Neural-network predictions

ML-DFT-HSE06 run on TlLiYCl6 (C2) finished: predicted electronic band gap = 1.6 eV
ML-DFT-HSE06 run on monoclinic La1 Rb2 Sc1 Se4 (P2/m) finished: predicted electronic band gap = 2.5 eV
ML-HSEsol run on SnCu15ZnIn8Al7Te32 (P1) finished: predicted electronic band gap = 1.1 eV
ML-DFT-HSE06 run on monoclinic F5 Rb1 Sr1 (C2/m) finished: predicted electronic band gap = 3.7 eV